glassy Ga28B47N25 (at.%, ρ = 2.530 g/cm³)
functional: ML-r2SCAN meta-GGA
remark: a learned potential made the glass
total dielectric constant (electronic + ionic): 13.7

glassy TiO2–B2O3 (80.2 mol% TiO2, 19.8 mol% B2O3)
functional: ML-r2SCAN meta-GGA
remark: a learned potential made the glass
total dielectric constant (electronic + ionic): 18.2

glassy Sc0.42Si0.36Hf0.22O1.26N0.35
functional: ML-r2SCAN meta-GGA
remark: a learned potential made the glass
total dielectric constant (electronic + ionic): 14.5

amorphous P49Te26Se25
functional: ML-r2SCAN meta-GGA
remark: a learned potential made the glass
total dielectric constant (electronic + ionic): 17.0

glassy Si0.74B0.11Ca0.09Y0.06O0.64N0.79
functional: ML-r2SCAN meta-GGA
remark: a learned potential made the glass
total dielectric constant (electronic + ionic): 8.0

glassy TiO2–La2O3–ZrO2 (55.4 mol% TiO2, 20.5 mol% La2O3, 24.1 mol% ZrO2)
functional: ML-r2SCAN meta-GGA
remark: a learned potential made the glass
total dielectric constant (electronic + ionic): 25.4

glassy Bi2O3–PbO–Lu2O3 (52.9 mol% Bi2O3, 34.7 mol% PbO, 12.4 mol% Lu2O3)
functional: ML-r2SCAN meta-GGA
remark: a learned potential made the glass
total dielectric constant (electronic + ionic): 21.2

glassy Al0.62Si0.38O0.9N0.53
functional: ML-r2SCAN meta-GGA
remark: a learned potential made the glass
total dielectric constant (electronic + ionic): 8.3

glassy C29Se18O5H48 (at.%, ρ = 2.083 g/cm³)
functional: ML-r2SCAN meta-GGA
remark: a learned potential made the glass
total dielectric constant (electronic + ionic): 6.35

amorphous Si16Ge60Ti24
functional: ML-r2SCAN meta-GGA
remark: a learned potential made the glass
total dielectric constant (electronic + ionic): 21.2

glassy Si32Te31Se15S22 (at.%)
functional: ML-r2SCAN meta-GGA
remark: a learned potential made the glass
total dielectric constant (electronic + ionic): 7.13

amorphous Sn11Te73S16
functional: ML-r2SCAN meta-GGA
remark: a learned potential made the glass
total dielectric constant (electronic + ionic): 37.1